{"formula": "TmPtGa", "sg": "Pnma, orthorhombic", "xc": "ML-DFT-r2SCAN", "plasma energy ħω_p [eV]": 4.26}
{"formula": "Ag3IrI2F6", "sg": "C2/m", "xc": "ML-DFT-r2SCAN", "plasma energy ħω_p [eV]": 1.31}
{"formula": "HfZrIrPd", "sg": "Cmcm, orthorhombic", "xc": "ML-DFT-r2SCAN", "plasma energy ħω_p [eV]": 4.04}
{"formula": "ZnGa5Pt6Rh5", "sg": "Cmcm, orthorhombic", "xc": "ML-r²SCAN, from the Fermi surface", "directionally averaged Drude plasma energy [eV]": 3.79}
{"formula": "Mo2Co3Ir3", "sg": "P-6m2", "xc": "ML-DFT-r2SCAN", "plasma energy ħω_p [eV]": 3.05}
{"formula": "SrPd2Zn", "sg": "Cm, monoclinic", "xc": "ML-DFT-r2SCAN", "plasma energy ħω_p [eV]": 4.54}
{"formula": "La2Ga6Al", "sg": "Amm2, orthorhombic", "xc": "ML-DFT-r2SCAN", "plasma energy ħω_p [eV]": 3.64}
{"formula": "Gd2CuZnAs2O2", "sg": "P-4m2, tetragonal", "xc": "ML-DFT-r2SCAN", "plasma energy ħω_p [eV]": 2.93}
{"formula": "Sc2In2S", "sg": "R-3m, rhombohedral", "xc": "ML-DFT-r2SCAN", "plasma energy ħω_p [eV]": 4.37}
{"formula": "MnPd4Sb3", "sg": "R-3m, rhombohedral", "xc": "ML-DFT-r2SCAN", "plasma energy ħω_p [eV]": 5.22}
{"formula": "CuTe", "sg": "Cmcm", "xc": "ML-DFT-r2SCAN", "plasma energy ħω_p [eV]": 4.60}
{"formula": "Hf2TiFe6Cu27", "sg": "Pm, monoclinic", "xc": "ML-DFT-r2SCAN", "plasma energy ħω_p [eV]": 2.78}
{"formula": "CuAu4Sn", "sg": "Pmmm, orthorhombic", "xc": "ML-DFT-r2SCAN", "plasma energy ħω_p [eV]": 7.04}
{"formula": "Ta3Ti2Ni", "sg": "P2_1/m, monoclinic", "xc": "ML-DFT-r2SCAN", "plasma energy ħω_p [eV]": 2.81}
{"formula": "Nd2Fe15Al2", "sg": "R-3m, rhombohedral", "xc": "ML-DFT-r2SCAN", "plasma energy ħω_p [eV]": 2.99}
{"formula": "Cu2Au8Si", "sg": "C2, monoclinic", "xc": "ML-DFT-r2SCAN", "plasma energy ħω_p [eV]": 5.56}
{"formula": "MgGa2Al2", "sg": "I4/mmm", "xc": "ML-DFT-r2SCAN", "plasma energy ħω_p [eV]": 6.14}
{"formula": "Mn6V3Te4Se8", "sg": "P-6m2, hexagonal", "xc": "ML-DFT-r2SCAN", "plasma energy ħω_p [eV]": 1.11}
{"formula": "La2AgAl4Ge3", "sg": "P-4m2, tetragonal", "xc": "ML-DFT-r2SCAN", "plasma energy ħω_p [eV]": 3.98}
{"formula": "CaZr2Cu4As3P2", "sg": "P-31m, trigonal", "xc": "ML-DFT-r2SCAN", "plasma energy ħω_p [eV]": 3.28}
{"formula": "Sr5Co19As8P4", "sg": "Imm2, orthorhombic", "xc": "ML-DFT-r2SCAN", "plasma energy ħω_p [eV]": 1.71}
{"formula": "BaMg2AlCr2", "sg": "I-4m2", "xc": "ML-DFT-r2SCAN", "plasma energy ħω_p [eV]": 2.51}
{"formula": "ordered CaAg2In0.5Al1.5", "sg": "R3, rhombohedral", "xc": "ML-DFT-r2SCAN", "plasma energy ħω_p [eV]": 4.92}
{"formula": "Sm2Pt4AgAl3", "sg": "P-4m2, tetragonal", "xc": "ML-DFT-r2SCAN", "plasma energy ħω_p [eV]": 4.28}